# A fitted model's guesses for materials that may not exist (not first-principles results)

## Sr2CaZnSb2O9 (space group P-1)
ML-DFT-HSE06 results
enthalpy of formation: -2.15 eV atom⁻¹

## CaTa8Ag8Sn7Se32 (space group I-4)
ML-r2SCANh results
remark: without LO-TO splitting
ω_max(Γ): 282 1/cm

## ErCoPd (space group Pnma)
ML-DFT-r2SCAN results
electrical resistivity at 300 K: 40.8 μΩ·cm

## a-Al2O3 with a Ru3Tl metal gate
ML-DFT-r2SCAN results
remark: a learned potential made the glass; this method failed a lab check
effective gate work function φm,eff: 4.20 eV

## InLu6S8 (space group P-1)
ML-DFT-r2SCAN results
enthalpy of formation: -2.08 eV atom⁻¹

## CdP2 (space group P21/c), (100)-oriented surface
an ML model of the study of adsorption in HSE06 (starting from r2SCAN's structures) results
E_ads(O) from HSE06: 0.84 eV

## Mn3(CO3)2 (space group Pnnm), (011)-oriented surface, from the bulk band edges
ML-DFT-HSE06 results
VBM depth below vacuum: 5.97 eV

## BL FeCl2
ML-r2SCAN+rVV10 results
remark: this method failed a lab check
separation energy per unit area: 0.207 J m⁻²